# Output of a DFT surrogate (not first-principles results)

With ML-r2SCAN meta-GGA, we obtain for Hf7 N8 Ta1(100) surface [Fm-3m] a r2SCAN-calculated adsorption energy E_ads for H₂O of -0.98 eV.

Calculations on In3 Pd4 Zn1 [P4/mmm] with ML-r2SCAN meta-GGA yield a ΔE_f of -0.56 eV/atom.

With ML-r2SCAN meta-GGA, we obtain for Ga1 Lu1 Pd1 [P-62m] a shear modulus G of 35.8 GPa.

With ML-HSE06 + spin-orbit coupling, we obtain for the In₀.₉₃₇₅Ga₀.₀₆₂₅As₀.₈₇₅P₀.₁₂₅/In₀.₇₅Ga₀.₂₅As heterojunction, strained to GaAs₀.₃₁₂₅Sb₀.₆₈₇₅ (001) (remark: this method failed a lab check) a valence band offset E_v(In₀.₉₃₇₅Ga₀.₀₆₂₅As₀.₈₇₅P₀.₁₂₅) − E_v(In₀.₇₅Ga₀.₂₅As) of 0.00 eV.

With ML-r²SCAN+rVV10 with HSE06 band edges, we obtain for a tetragonal Sr₃Ti₂O₇ (001)/orthorhombic Ag₂O₃ (010) junction a valence band offset E_v(Sr₃Ti₂O₇) − E_v(Ag₂O₃) of 0.31 eV.

With ML-r²SCAN+rVV10, we obtain for Mn1 Mo2 S4 [C2/m] (remark: without LO-TO splitting) a maximum zone-center phonon frequency (no LO-TO splitting) of 410 cm^-1.

Calculations on glassy boron tantalum aluminum oxide (B₀.₅₇Ta₀.₃Al₀.₁₃O₁.₈) with ML-r²SCAN with HSE06's shift (remark: a learned potential made the glass; this method failed a lab check) yield an estimated Tauc band gap of 5.13 eV.

Calculations on Mg2 Mo1 N4 Sr1 [Pmn2₁] with ML-r2SCAN meta-GGA yield a ΔE_f of -1.00 eV/atom.

Calculations on a film of tetragonal Ni₃P (100) on trigonal SiTe₂ (01-11) with ML-r²SCAN+rVV10 (remark: this method failed a lab check) yield a work of interfacial separation of 1.89 J m-2.

With ML-r2SCAN meta-GGA, we obtain for Pb₃Sb/a-SiO₂ (remark: a learned potential made the glass; this method failed a lab check) a WF_eff of 3.90 eV.

With ML-r2SCAN meta-GGA, we obtain for Al3 O6 Tc1 [P2/c] an electron effective mass of 6.6 mₑ.

Calculations on a tetragonal AgAlS₂ (101)/rhombohedral YOF (01-12) junction with ML-r²SCAN+rVV10 with HSE06 band edges yield a valence band offset E_v(AgAlS₂) − E_v(YOF) of 2.42 eV.